Estimated by a model fitted to DFT

Within ML-r²SCAN+rVV10, monoclinic TiO(001) covered by face-centered cubic Al(100) is found to have a W_sep of 1.8 J/m².